Estimates, from a fitted model

For each compound: ML-estimated formation enthalpy [eV/atom]; ML-estimated volume per atom [Å³/atom]
Fe3S2 | -0.42 13.7
La3Li6Sb5 | -0.99 24
CaH4SeO6 | -1.48 10.9
Zn2CSbN4 | -0.09 14.1
Lu2OS2 | -2.89 18.5
ReAgS4 | -0.32 19.8
Ru0.95Pd0.05S1.92 | -0.68 14.7
NaTi3GaO8 | -2.93 12.0
GdSr2AsO6 | -2.97 13.7
GaNd3 | -0.38 29
Ag2Cd3Cr3K2O14 | -1.54 15.4
PO2 (space group Fm-3m) | -2.08 13.4
SbOI (space group Pnma) | -0.93 26
Ag0.84Ge0.16 | 0.03 16.9
Bi2S2.46O0.54 | -0.50 23
Dy3Nb2Br10I9 | -1.25 37